A fitted model's guesses for known or invented materials (not simulated directly).

When lanthanum monoselenide (100) [Fm-3m] on a cadmium germanium arsenide (100) [I-42d] substrate is calculated with ML-r2SCAN+rVV10 (remark: this method failed a lab check), the work of separation per unit area is 1.3 J/m2.
We ran ML-r2SCAN+rVV10 on P63/m Nb3Te4(11-20) on Fm-3m Cu(111) (remark: this method failed a lab check) and found that its work of separation per unit area is 1.4 J/m2.
When Bi2Te2Se(0001) [R-3m] on a LaAsTe(001) [Pnma] substrate is calculated with ML-r2SCAN+rVV10 (remark: this method failed a lab check), the work of separation per unit area is 0.5 J/m2.
We ran ML-r2SCAN+rVV10 on sodium oxide (111) [Fm-3m] on a RbLuSe2(0001) [R-3m] substrate (remark: this method failed a lab check) and found that its work of separation per unit area is 0.4 J/m2.